According to ML-DFT (r2SCAN), Li<sub>6</sub>SeO<sub>6</sub> [R-3, #148] has an optical dielectric constant of 3.0.
At the ML-r2SCAN+rVV10 level, P6/mmm YCu5(11-21) on P63/mmc MoTe2(0001) (remark: this method failed a lab check) shows a separation work of 1.0 J m⁻².
At the ML-r2SCAN+rVV10 level, the Mg<sub>3</sub>CoS<sub>4</sub> (10-10) surface [P3m1, #156] shows a surface formation energy of 0.7 J m⁻².
According to ML-DFT (r2SCAN), Rb<sub>7</sub>Na<sub>7</sub>TeO<sub>9</sub> [P2<sub>1</sub>, #4] has an electronic part of the relative permittivity at the r²SCAN level of 3.0.
According to ML-DFT (r2SCAN), the (010) surface of GeSeF2 [Pna21] has an ionization potential of 7.9 eV.
At the ML-DFT (r2SCAN) level, RuCo<sub>3</sub>P<sub>2</sub> [C2/m, #12] shows an E<sub>form</sub> of -0.4 eV atom⁻¹.
At the ML-DFT (r2SCAN) level, amorphous In<sub>0.97</sub>Al<sub>0.03</sub>O<sub>1.09</sub>N<sub>0.27</sub> (remark: a learned potential made the glass) shows a static k value of 18.
At the ML-r2SCAN+rVV10 level, R-3m CdCN2(01-12) on Fm-3m AgCl(100) (remark: this method failed a lab check) shows a separation work of 0.6 J m⁻².
At the ML-DFT (r2SCAN) level, the Th<sub>2</sub>COSe (001) surface [I-4m2, #119] shows an ionization potential of 5.2 eV.
According to ML-r2SCAN+rVV10 with HSE06 band edges, P-3m1 Sb2Te(0001) on R-3m NaTlO2(10-14) (remark: this method failed a lab check) has an electron Schottky barrier of 0.0 eV.
At the ML-r2SCAN+rVV10 with HSE06 band edges level, Cd on Bi's site in BiLiCdTiSe4 [I-4] (remark: further charges may be stable) shows a (0/1+) level relative to the valence band maximum of 0.4 eV.
At the ML-r2SCAN+rVV10 level, InNbMoO<sub>7</sub> [P2<sub>1</sub>/m, #11] shows an E<sub>form</sub> of -2.3 eV atom⁻¹.
At the ML-DFT (r2SCAN) level, the a-HfSiO<sub>4</sub>–CaIr interface (remark: a learned potential made the glass; this method failed a lab check) shows an effective gate work function φ<sub>m</sub>,eff of 3.7 eV.
According to ML-DFT (r2SCAN), TaNb6Rh2 [C2/m] has a bulk modulus K of 207 GPa.
At the ML-r2SCAN+U level, Sr<sub>3</sub>Ni<sub>2</sub>O<sub>5</sub> [P-1, #2] shows a bulk modulus K of 106 GPa.
According to ML-r2SCAN+rVV10, CuZn(110) on YF3(001) (β-YF3 structure) (remark: this method failed a lab check) has an ideal work of separation (W<sub>sep</sub>) of 0.6 J m⁻².
According to ML-r2SCAN+rVV10 with HSE06 band edges, tin(100) on Ga<sub>4</sub>GeO<sub>8</sub>(001) (remark: this method failed a lab check) has an electron Schottky barrier of 0.5 eV.
According to an ML model of a dielectric-dependent hybrid + SOC, the LaSc<sub>0.75</sub>Al<sub>0.25</sub>O<sub>3</sub>/LaY<sub>0.25</sub>Al<sub>0.75</sub>O<sub>3</sub> heterojunction grown on SrTiO<sub>3</sub>(001) (remark: this method failed a lab check) has a conduction-band offset (LaAl<sub>0.75</sub>Y<sub>0.25</sub>O<sub>3</sub> minus LaAl<sub>0.25</sub>Sc<sub>0.75</sub>O<sub>3</sub>) of -0.1 eV.
According to ML-DFT (r2SCAN), the Ga<sub>2</sub>Rh<sub>5</sub>SnB<sub>2</sub> (110) surface [P4/mbm, #127] has an E<sub>ad</sub> of H using r²SCAN of -0.4 eV.
According to ML-DFT (r2SCAN), AgSb2Te4 [R-3m] has an ω<sub>p</sub> of 3.2 eV.
According to ML-DFT (r2SCAN), ordered Ba<sub>0.25</sub>Sr<sub>0.75</sub>In<sub>2</sub>Si<sub>2</sub> [I4/mmm, #139] has an ω<sub>p</sub> of 3.1 eV.
According to ML-r2SCAN+rVV10, AgHgYTe3 [Cm] has an estimated E<sub>gap</sub> of 0.7 eV.
According to ML-DFT (r2SCAN), SrMg<sub>8</sub>B<sub>12</sub>O<sub>3</sub> [P3m1, #156] has a shear modulus of 116 GPa.
According to ML-hybrid DFT (HSE06), the RhF<sub>3</sub> (01-12) surface [R-3c, #167] (from the bulk band edges) has an ionization potential of 9.1 eV.